{"compound": "Ge(111)–TiRu interface", "method": "ML-r2SCAN meta-GGA", "interface energy per unit area [J m-2]": 1.07}